Within ML-r2SCAN+rVV10 with HSE06 band edges, orthorhombic FeB(110)/TiO2(110) (P4_2/mnm) (remark: this method failed a lab check) is found to have an E_c − E_F at the interface of 0.51 eV.

Ba3O9Rh2Zr in P6_3/mmc, no. 194 was studied in ML-r2SCAN, where its ħω_p equals 0.78 eV.